Estimates, from a fitted model

"CdP0.02As0.98","ML-estimated bulk modulus","41.5 gigapascals"
# room-temperature ML-estimated bulk modulus K for Rb4Sr3SnPb2O5
value = '34.3 GPa'